Surrogate-model predictions

ML-predicted r2SCAN+rVV10 gives Ni(111) grown on HoAs(100) a work of separation W_sep of 2.43 J/m².
ML-predicted r2SCAN+rVV10 gives LiZn(100) grown on NiSb(10-11) a work of separation W_sep of 2.3 J/m².
ML-predicted r2SCAN+rVV10 gives Ba2NF(10-14) grown on BeTe(100) a work of separation W_sep of 1.67 J/m².
ML-predicted r2SCAN+rVV10 gives TmMg(100) grown on Ti3InN(100) a work of separation W_sep of 2.59 J/m².
ML-predicted r2SCAN+rVV10 predicts that Pd3S(001) grown on Na3OCl(100) (remark: this method failed a lab check: work of separation) has a work of separation W_sep of 1.52 J/m².
ML-predicted r2SCAN+rVV10 predicts that PtS2(0001) grown on SnF3(111) has a work of separation W_sep of 0.15 J/m².
ML-predicted r2SCAN+rVV10 gives RuSb2(110) grown on CrSi2(10-10) a work of separation W_sep of 2.54 J/m².
ML-predicted r2SCAN+rVV10 predicts that PaIr3(100) grown on Hf(10-10) has a work of separation W_sep of 5.69 J/m².
ML-predicted r2SCAN+rVV10 predicts that P6/mmm ZrB2(10-11) on I4/mmm Ba2PbO4(112) (remark: this method failed a lab check: work of separation) has a work of separation W_sep of 2.92 J/m².
ML-predicted r2SCAN+rVV10 predicts that Fm-3m Au(111) on P-421c Pd4S(100) has a work of separation W_sep of 2.8 J/m².
ML-predicted r2SCAN+rVV10 gives ZrW2(110) grown on VTc(110) a work of separation W_sep of 5.28 J/m².
ML-predicted r2SCAN+rVV10 predicts that Hf5Te4(100) grown on TiPtSn(110) (remark: this method failed a lab check: work of separation) has a work of separation W_sep of 1.23 J/m².
ML-predicted r2SCAN+rVV10 gives MnPd(001) grown on PtS(112) (remark: this method failed a lab check: work of separation) a work of separation W_sep of 2.82 J/m².
ML-predicted r2SCAN+rVV10 predicts that Au(111) in contact with W-terminated W2B(001) (CuAl2 type) (remark: this method has passed no lab check, and failed one on pairs that react) has a work of separation W_sep of 3.94 J/m².
ML-predicted r2SCAN+rVV10 gives SnO(001) grown on Ge2ON2(110) a work of separation W_sep of 0.98 J/m².
ML-predicted r2SCAN+rVV10 predicts that P-6m2 WC(11-20) on P4/mmm FePt(100) has a work of separation W_sep of 4.74 J/m².
ML-predicted r2SCAN+rVV10 predicts that Pm-3n V3Ge(110) on Pbam PbZrO3(100) (remark: this method failed a lab check: work of separation) has a work of separation W_sep of 2.62 J/m².
ML-predicted r2SCAN+rVV10 gives Ta2B(211) grown on BaZrN2(001) (remark: this method failed a lab check: work of separation) a work of separation W_sep of 1.6 J/m².
ML-predicted r2SCAN+rVV10 predicts that Pm-3m NiAl(110) on P4/mmm CoPt(101) has a work of separation W_sep of 3.94 J/m².
ML-predicted r2SCAN+rVV10 predicts that TaS2(0001) grown on tetragonal GeO2(100) (remark: this method failed a lab check: work of separation) has a work of separation W_sep of 0.27 J/m².
ML-predicted r2SCAN+rVV10 predicts that LaZn(100) grown on Pt2Ge(11-21) has a work of separation W_sep of 3.4 J/m².
ML-predicted r2SCAN+rVV10 predicts that P4/mmm NbIr(101) on Pm-3m ErMg(110) has a work of separation W_sep of 3.34 J/m².
ML-predicted r2SCAN+rVV10 predicts that Fm-3m TiN(100) on P63/mmc Zr2InN(0001) has a work of separation W_sep of 2.96 J/m².
ML-predicted r2SCAN+rVV10 predicts that ScAs(100) grown on Ti5Se4(100) has a work of separation W_sep of 0.43 J/m².
ML-predicted r2SCAN+rVV10 gives ZrRu(110) grown on Ir(111) a work of separation W_sep of 5.06 J/m².
ML-predicted r2SCAN+rVV10 predicts that P63/mmc Nd(0001) on Pnma Ni2Si(001) has a work of separation W_sep of 3.46 J/m².
ML-predicted r2SCAN+rVV10 gives LaMg2(111) grown on Pt(111) a work of separation W_sep of 4.31 J/m².
ML-predicted r2SCAN+rVV10 predicts that Rh(111) in contact with PtSi(111) (MnP type) (remark: this method has passed no lab check, and failed one on pairs that react) has a work of separation W_sep of 3.84 J/m².
ML-predicted r2SCAN+rVV10 predicts that ScN(100) grown on RbAu(110) has a work of separation W_sep of 0.57 J/m².
ML-predicted r2SCAN+rVV10 gives Fe(100) grown on Zr3O(10-11) a work of separation W_sep of 3.83 J/m².
ML-predicted r2SCAN+rVV10 gives NiGe(101) grown on MoB(001) a work of separation W_sep of 3.56 J/m².
ML-predicted r2SCAN+rVV10 gives AlF3(01-12) grown on NdScO3(001) a work of separation W_sep of 1.26 J/m².